{"compound": "LaPd4B", "space_group": "Pnma", "method": "ML-r²SCAN", "remark": "probably metallic, and in good metals electrons carry most of the heat", "minimal lattice thermal conductivity (k_min) [W/m·K]": 0.78}
{"compound": "triclinic Mg6GaFe2SbRh6Au2", "space_group": "P1", "method": "ML-r²SCAN", "bare Drude plasma energy [eV]": 3.4}
{"compound": "(110) cubic GaAl3 surface", "space_group": "Pm-3m", "method": "ML-r²SCAN", "azimuthally averaged tensile surface stress [N/m]": 1.4}
{"compound": "Tl2MgNpS4", "space_group": "P2/m", "method": "ML-r2SCAN+rVV10 shifted to the HSE06 gap", "α at 589 nm (direct transitions only) [per μm]": 0}
{"compound": "Sr2B10O17", "space_group": "P-1", "method": "ML-HSE", "optical refractive index": 1.59}
{"compound": "HgIn2Se2Br3", "space_group": "P-1", "method": "ML-r2SCAN+rVV10", "E_coh per atom [eV/atom]": 2.7}
{"compound": "tetragonal Mn2CaF6", "space_group": "P-4n2", "method": "ML-r2SCAN+U", "dE_g/dP [meV/GPa]": -8}
{"compound": "orthorhombic bismuth(III) selenide", "space_group": "Pnma", "system": "substitutional P on the Se site (P_{Se}), under the most favorable growth conditions for the defect", "method": "ML-r2SCAN+rVV10 with HSE06 band edges", "remark": "further charges may be stable", "defect formation energy of the 0 charge state for EF at the valence band edge [eV]": 1.2}